Calculated results with some random noise added

Calculations on a F–H defect pair (F_{O}–H_{i}) in rutile SnO2 with approximate HSE06 yield an association energy (EF = Ev + Eg/2, positive = bound) of -0.33 eV.
With approximate HSE06, we obtain for a vacancy–H defect pair (V_{Si}–H_{i}) in sinoite (Si2N2O) (remark: the host may rearrange around v_Si–H_i(-1); the host may rearrange around v_Si(-2); v_Si can rearrange into a lower defect) an association energy (V_{Si}^{2-} + H_{i}^{1+} ⇌ (V_{Si}-H_{i})^{1-}, positive = bound) of 3.28 eV.
With approximate HSE06, we obtain for an Al–P defect pair (Al_{C}–P_{C}) in C in Fd-3m an association energy (n-type limit, EF = Ec, positive = bound) of -1.21 eV.
With approximate HSE06, we obtain for a C–vacancy defect pair (C_{O}–V_{O}) in α-Al2O3 (remark: the host may rearrange around C_O–v_O(-3); a lower state of C_O–v_O(-3) may be missing) an association energy (C_{O}^{2-} + V_{O}^{1-} ⇌ (C_{O}-V_{O})^{3-}, positive = bound) of 0.95 eV.
With approximate HSE06, we obtain for a Ge–vacancy defect pair (Ge_{Si}–V_{C}) in 4H-SiC an association energy (neutral pair from neutral constituents, positive = bound) of 0.62 eV.
Calculations on a La–Li defect pair (La_{Hf}–Li_{i}) in monoclinic HfO2 in P2_1/c with approximate HSE06 yield an association energy (neutral pair from neutral constituents, positive = bound) of 4.84 eV.
Calculations on a Sn–vacancy defect pair (Sn_{Ga}–V_{O}) in β-Ga2O3 with approximate HSE06 yield an association energy (neutral pair from neutral constituents, positive = bound) of -0.13 eV.
Calculations on B on Si's site next to P on Si's site in HfSiO4 in I41/amd with approximate HSE06 yield an association energy (B_{Si}^{0} + P_{Si}^{1+} ⇌ (B_{Si}-P_{Si})^{1+}, positive = bound) of 0.1 eV.